Machine-learning estimates for possibly hypothetical materials (not first-principles results).

Crystal	Method	Remark	Electron Schottky barrier [eV]
P213 CoSi(111) on Pna21 ZnGeN2(100)	ML-r2SCAN+rVV10 with HSE06 band edges	this method failed a lab check	1.2
BaPd(010) [Cmcm] deposited on MgB₄(100) [Pnma]	ML-r2SCAN+rVV10 with HSE06 band edges	this method failed a lab check	0.9